We used a machine-learned model to estimate what the named method would give for every value below; these are not calculations or measurements. Some random noise has been added.

What does ML-r2SCAN give for the relaxed work of adhesion of Cu(111) on tugarinovite-type MoO2(-101) with 4.9 atoms/nm² of F where the two meet (remark: not checked against measurements)? about 1.19 J/m².
The predicted relaxed work of adhesion for the interface between Ag(001) and TiN(110) (rock salt structure) containing 1 ML of N (remark: not checked against measurements), using ML-r2SCAN, is 0.80 J/m2.
Here the binding energy (energy released when two neutral defects form a neutral pair) for interstitial Ni and C on the Si sublattice side by side in SiGe is given by ML-HSE06 as 0.17 eV.
Modelling an overlayer of Ni(111) on polar orthorhombic hafnia-type ZrO2(100) with an amount of Ti equivalent to 0.33 ML at the buried interface (remark: not checked against measurements) with ML-r2SCAN, one finds that the interfacial work of separation (both surfaces relaxed, impurity retained by the one that binds it more strongly) is about 2.5 J/m2.
